Neither calculated nor measured, every value below is a machine-learned model's estimate of what the named method would find. Some random noise has been added.

Checked the ML-estimated r2SCAN+rVV10 relaxed separation energy per unit area for the In (101)-on-rock salt-type SrO (001) interface carrying chlorine at a dose of 5.0e14 cm^-2 (remark: this method failed a lab check: a work of adhesion's change between two substrates) and got 0.7 J/m2.
The ML-estimated r²SCAN film-substrate work of separation (including relaxation, with the impurity remaining on the surface where it is more stable) for Mo (110) in contact with anti-anatase-type Mo2N (001) across an interface containing boron impurities at 9.2e14 cm⁻² (remark: not checked against measurements) is 4.1 J/m2.
The predicted film-substrate work of separation (including relaxation, with the impurity remaining on the surface where it is more stable) for the Al (001)-on-orthorhombic perovskite-type LaScO3 (100) interface carrying a sheet density of 2.2e14 boron atoms per cm² (remark: not checked against measurements), using ML-estimated r²SCAN, is about 0.79 J/m2.
Property: relaxed separation energy per unit area; system: TaN-ended TaN (11-21) (ε-TaN type) coated with Cr (110), with zirconium at 0.08 monolayer coverage at the boundary (remark: this method has passed no lab check, and failed one on pairs that react); ML-estimated r2SCAN+rVV10 value: 3.3 J/m2.
The ML-estimated r²SCAN number for the interfacial work of separation (both surfaces relaxed, impurity retained by the one that binds it more strongly) of the Mo (110)/MnP-type PtSi (111) interface after the addition of chlorine at 9.0 atoms per nm² (remark: not checked against measurements) is about 0.1 J/m2.
If ML-estimated r²SCAN is used for Ti-ended tetragonal perovskite-type PbTiO3 (100) coated with Co (0001), with silicon at 9.2 atoms per nm² at the boundary (remark: not checked against measurements), the resulting work of adhesion (energy per area to part the interface into relaxed surfaces, leaving the impurity where the energy is lower) is 1.4 J/m2.
The short answer is that the ML-estimated r2SCAN+rVV10 relaxed work of separation for the Nb (110)/Zr-ended orthorhombic perovskite-type CaZrO3 (010) stack with 0.94 ML of manganese between the layers (remark: this method failed a lab check: a work of adhesion's change between two substrates) is about 1.9 J/m2.
In ML-estimated r²SCAN, the relaxed work of separation associated with the Al3Sc (111)/Zr-ended aluminium diboride-type ZrB2 (0001) boundary decorated with 0.44 ML of boron (remark: not checked against measurements) is about 3.3 J/m2.
Our ML-estimated r2SCAN+rVV10 estimate of the film-substrate work of separation (including relaxation, with the impurity remaining on the surface where it is more stable) for the interface between Cu (001) and ζ-Fe2N-type Mo2C (111) containing sulfur at a dose of 4.1e14 cm^-2 (remark: this method has passed no lab check, and failed one on pairs that react) is about 2.2 J/m2.
Entry for the Mo (110)/Pd-ended delafossite-type PdCoO2 (0001) interface after the addition of 1/2 ML of boron (remark: not checked against measurements): ML-estimated r²SCAN relaxed work of separation = 4.77 J/m2.
The relaxed interfacial work of separation that ML-estimated r2SCAN+rVV10 assigns to a film of TiN (001) on sinoite-type Si2N2O (110) with a sheet density of 1.3e15 nitrogen atoms per cm² at the interface (remark: this method failed its lab check) is 0.4 J/m2.
Here the relaxed separation work (lower of the values for leaving the impurity on the film or on the substrate) for an interface holding 7.6e14 oxygen atoms per square centimetre between AgMg (110) and In2O3 (110) (bixbyite type) (remark: this method failed a lab check: a work of adhesion's change between two substrates) is given by ML-estimated r2SCAN+rVV10 as 1.33 J/m2.
The ML-estimated r2SCAN+rVV10 value of the relaxed separation work (lower of the values for leaving the impurity on the film or on the substrate) for the Cd (0001)-on-Al-ended 211 MAX-type Ti2AlN (0001) interface carrying 9.3 atoms of boron per square nanometre (remark: this method has passed no lab check, and failed one on pairs that react) is 0.47 J/m2.
The ML-estimated r2SCAN+rVV10 number for the interfacial work of separation of the interface between Cu (111) and molybdenum disilicide-type WSi2 (001) containing 1.3e15 chromium atoms per square centimetre (remark: this method has passed no lab check, and failed one on pairs that react) is about 3.8 J/m2.
